{"compound": "monoclinic Mo4SnBa5S18", "space_group": "C2, #5", "method": "ML-r2SCAN meta-GGA", "ion-clamped dielectric constant (r²SCAN)": 5.9}